Q: What does ML-r²SCAN+rVV10 give for the (10-2) surface of Cs3AsTe3 (P21/c)?
A: The surface energy γ is 0.24 J/m^2.

Q: What does ML-DFT-r2SCAN give for the (114) face of lanthanum aluminum oxide (LaAlO<sub>3</sub>) (Pnma)?
A: The surface energy γ is 1.53 J/m^2.